Estimated by a model fitted to DFT

At the ML-HSE06 level, vacancy-assisted diffusion of substitutional S on Si sites in SiC (F-43m, no. 216) (3C, q=-2) shows a migration barrier of 4.66 eV.
At the ML-HSE06 level, a Ni interstitial complexed with an As substitutional on N in hexagonal BN shows an association energy (n-type limit, E_F = E_c, positive means attraction) of 1.15 eV.
At the surrogate r2SCAN level, C_i diffusion in AlN (P63mc, no. 186) (wurtzite, q=+4) shows a migration barrier of 1.84 eV.
At the ML-predicted r2SCAN level, C migration by the vacancy mechanism in GaP (F-43m) (zinc-blende, on P's site, paired with a vacancy of P, charge +2) shows a migration barrier of 2.43 eV.
At the ML-estimated HSE06 level, a substitutional C impurity complexed with a substitutional Ag impurity in diamond cubic Si shows an association energy (p-type limit, E_F = E_v, positive means attraction) of 0.72 eV.
According to ML-HSE06, a Te substitutional on O complexed with a B substitutional on Ga in monoclinic Ga2O3 (remark: shallow levels aren't counted) has a trap level E_t − E_v (+4/+2) of 1.04 eV.
At the surrogate HSE06 level, Br migration by the interstitial mechanism in SiO2 (P3221) (α-quartz, charge -1) shows a migration barrier of 0.21 eV.
At the ML-HSE06 level, a Na interstitial complexed with a Fe interstitial in anatase (TiO2) shows an association energy (E_F = E_v + E_g/2, positive means attraction) of -0.09 eV.
According to ML-estimated HSE06, a Ni interstitial complexed with a P substitutional on O in wurtzite ZnO has an association energy ((P_O–Ni_i)^{•••} from P_O^{•} + Ni_i^{••}, positive means attraction) of -0.09 eV.
According to estimated HSE06, a Si substitutional on Hf complexed with a Na substitutional on Hf in ordered Hf0.5Zr0.5O2 (Pc, no. 7) (alloy in an ordered configuration) has an association energy (neutral pair from neutral constituents, positive means attraction) of 1.41 eV.
At the ML-estimated HSE06 level, a substitutional Zn impurity complexed with a substitutional P impurity in diamond (C) shows an association energy ((P_C–Zn_C)^{•} from P_C^{•} + Zn_C^{×}, positive means attraction) of 1.09 eV.
According to surrogate HSE06, H_i diffusion in MoS2 (P63/mmc, no. 194) (bulk 2H, q=+1) has a migration barrier of 0.63 eV.
According to ML-predicted HSE06, a Zn self-interstitial complexed with a Co interstitial in zincblende ZnSe (F-43m, no. 216) has an association energy (n-type limit, E_F = E_c, positive means attraction) of 0.5 eV.
According to ML-predicted HSE06, B on Si's site next to interstitial Li in Si2N2O (Cmc21) has an association energy (neutral pair from neutral constituents, positive means attraction) of 5.95 eV.
According to ML-predicted HSE06, Re on Si's site next to interstitial Si in β-Si3N4 (P63/m) (remark: shallow levels aren't counted) has a trap depth E_c − E_t (-1/-2) of 0.69 eV.
At the ML-HSE06 level, Ba on Al's site next to interstitial Fe in alpha-Al2O3 (R-3c) shows an association energy ((Ba_Al–Fe_i)^{•••} from Ba_Al^{×} + Fe_i^{•••}, positive means attraction) of 0.92 eV.
At the estimated HSE06 level, Cd on Zr's site next to In on Si's site in ZrSiO4 (I41/amd) shows an association energy ((Cd_Zr–In_Si)′′ from Cd_Zr′ + In_Si′, positive means attraction) of -0.01 eV.
At the ML-predicted r2SCAN level, In_i diffusion in HfO2 (Pca21, no. 29) (polar orthorhombic, q=+3) shows a migration barrier of 2.15 eV.
According to estimated HSE06, Ag_i diffusion in ZrO2 (P42/nmc, no. 137) (tetragonal, q=+1) has a migration barrier of 1.61 eV.
According to surrogate r2SCAN, C migration by the interstitial mechanism in GeO2 (P42/mnm) (rutile, charge 0) has a migration barrier of 1.79 eV.
At the estimated r2SCAN level, Lu migration by the vacancy mechanism in Y2O3 (Ia-3) (bixbyite, on Y's site, paired with a vacancy of Y, charge -3) shows a migration barrier of 2.79 eV.
According to ML-estimated HSE06, F on N's site next to La on Ga's site in wurtzite GaN (P63mc) has an association energy ((F_N–La_Ga)^{×} from F_N^{×} + La_Ga^{×}, positive means attraction) of 1.1 eV.
At the ML-estimated HSE06 level, Hf on Be's site next to P on O's site in wurtzite BeO (P63mc) shows an association energy (neutral pair from neutral constituents, positive means attraction) of 5.06 eV.
According to surrogate r2SCAN, He_i diffusion in AlAs (F-43m, no. 216) (zinc-blende, q=0) has a migration barrier of 0.93 eV.
According to ML-estimated r2SCAN, vacancy-assisted diffusion of substitutional N on Te sites in CdTe (F-43m, no. 216) (zinc-blende, q=+3) has a migration barrier of 1.23 eV.
At the ML-HSE06 level, a Li interstitial complexed with a substitutional O impurity in diamond-cubic Ge (Fd-3m, no. 227) shows an association energy (p-type limit, E_F = E_v, positive means attraction) of 0.31 eV.
At the ML-estimated HSE06 level, Au migration by the interstitial mechanism in YF3 (Pnma) (orthorhombic, charge +3) shows a migration barrier of 2.14 eV.
At the ML-estimated HSE06 level, a S substitutional on P complexed with a Ga substitutional on P in cubic InP (F-43m, no. 216) shows an association energy ((Ga_P–S_P)^{•} from Ga_P^{×} + S_P^{•}, positive means attraction) of 0.18 eV.
According to estimated HSE06, a Nb substitutional on B complexed with a Hf substitutional on B in zincblende BAs (remark: shallow levels aren't counted) has a trap level E_t − E_v (+1/0) of 1.81 eV.
According to ML-predicted HSE06, a Li interstitial complexed with a vanadium substitutional on Si in zincblende Si0.5Ge0.5 (alloy in an ordered configuration) has an association energy ((vanadium_Si–Li_i)^{•} from vanadium_Si^{×} + Li_i^{•}, positive means attraction) of 0.24 eV.
At the ML-HSE06 level, Hf on La's site next to interstitial Na in hexagonal La2O3 (P-3m1) shows an association energy (neutral pair from neutral constituents, positive means attraction) of 0.74 eV.
At the surrogate HSE06 level, a Fe substitutional on W complexed with a Ca substitutional on W in 2H-WSe2 (remark: shallow levels aren't counted) shows a trap level E_t − E_v (0/-1) of 0.49 eV.